Surrogate-model predictions

{"formula": "rutile SnO2", "sg": "P42/mnm", "case": "Al on Sn's site next to Mg on Sn's site", "xc": "surrogate hybrid DFT (HSE06)", "pairing energy for Al_Sn′ + Mg_Sn′ -> (Al_Sn–Mg_Sn)′′ (positive = bound) [eV]": 0.11}
{"formula": "BN (boron nitride)", "sg": "F-43m, no. 216", "case": "C–Li complex (C_N–Liᵢ)", "xc": "ML-hybrid DFT (HSE06)", "pairing energy for neutral defects (positive = bound) [eV]": 5.95}